formula  symmetry  system  theory  remark  (0/+) thermodynamic transition level above the valence band edge [eV]
Ga3AlO6  P-1  O self-interstitial  ML-r2SCAN with HSE06 band edges  further charges may be stable  1.25
Ag3PTe4  Pmn2_1  Sm-for-Te substitution  ML-HSE06 hybrid DFT  further charges may be stable; 4f levels left out  0.40
C16H12K2O6  P21/c  S on O's site  ML-HSE06 hybrid DFT  further charges may be stable  0.52
MgCa(CO3)2  P2_13  Mg self-interstitial  ML-HSE06 hybrid DFT  further charges may be stable  5.05